A machine-learned model estimated all of the following values to approximate the stated functional; they are not calculations or measurements. Some random noise has been added.

Here the dopant segregation energy (best interface site relative to the semiconductor interior, negative if the interface is preferred) for substitutional P on the Ge site at the interface of Er5Si3 (Mn5Si3 type) on Ge(111) (remark: an idealized interface) is given by ML-r2SCAN as -2.6 eV.
The energy of segregation (dopant at the optimal interface site minus dopant in the semiconductor) obtained with ML-r2SCAN for an extra Mn atom between lattice sites at the plane of contact between Er and Si(111) (remark: an idealized interface) is -1.02 eV.
The segregation energy (minimum dopant energy over interface sites minus its energy within the semiconductor) that ML-r2SCAN assigns to the Ta/Ge(001) interface with interstitial Sc (remark: an idealized interface) is -2.43 eV.
ML-r2SCAN predicts the segregation energy per dopant atom for Bi substituting for Ge at the plane of contact between Zr2Si and Ge(001) (remark: an idealized interface) to be -1.5 eV.
For the segregation energy per dopant atom for interstitial Ru at the plane of contact between SrGe and Si(110) (remark: an idealized interface), the ML-r2SCAN value is about -2.39 eV.
We consider YCu5 (relaxed from COD 2106139) on Si(110) with the In-on-Si substitution at the interface (remark: an idealized interface), for which the ML-r2SCAN solute segregation energy (energy with the dopant at its preferred interface site less that with it in the semiconductor) is about -1.6 eV.
Method: ML-r2SCAN; property: solute segregation energy (energy with the dopant at its preferred interface site less that with it in the semiconductor); structure: the Sc_i defect at the junction of Cd and Si(111) (remark: an idealized interface); value: about -2.3 eV.
With ML-r2SCAN, the segregation energy (dopant energy at the best interface site minus that inside the semiconductor) for the YC2/Si(110) interface with an interstitial Cr atom (remark: an idealized interface) is -1.5 eV.
